Crystal & Space group & Functional & net magnetic moment μ [Bohr magnetons per atom] \\
\hline
O$_{3}$PtRa & Pnma, No. 62 & ML-r2SCAN+rVV10 & 0.00 \\